Predictions of a model fitted to DFT for possibly hypothetical materials (not simulated directly).

- hexagonal ruthenium (space group P6_3/mmc, no. 194), Pd as a dilute alloying solute: ML-r2SCAN heat of solution with respect to the pure elemental solute 0.72 eV
- Al (space group P63/mmc), dilute Mo solute: ML-r2SCAN heat of solution with respect to the pure elemental solute -0.71 eV
- hexagonal cobalt (space group P6_3/mmc, no. 194), C as a dilute alloying solute: ML-r2SCAN heat of solution with respect to the pure elemental solute 1.86 eV
- hexagonal zirconium (space group P6/mmm, no. 191), Zn as a dilute alloying solute: ML-r2SCAN heat of solution with respect to the pure elemental solute -0.12 eV
- Mg (space group Fm-3m), dilute Y solute: ML-r2SCAN heat of solution with respect to the pure elemental solute 0.11 eV
- cubic iridium (space group Fm-3m, no. 225), Sb as a dilute alloying solute: ML-r2SCAN heat of solution with respect to the pure elemental solute 1.31 eV
- In (space group I4/mmm), dilute Y solute: ML-r2SCAN heat of solution with respect to the pure elemental solute -1.50 eV
- fcc copper, Ag as a dilute alloying solute: ML-r2SCAN heat of solution with respect to the pure elemental solute 0.61 eV
- body-centered cubic molybdenum, Au as a dilute alloying solute: ML-r2SCAN heat of solution with respect to the pure elemental solute 1.25 eV
- W (space group Im-3m), dilute Cu solute: ML-r2SCAN heat of solution with respect to the pure elemental solute 1.63 eV
- Pd (space group R-3m), dilute In solute: ML-r2SCAN+rVV10 heat of solution with respect to the pure elemental solute -1.86 eV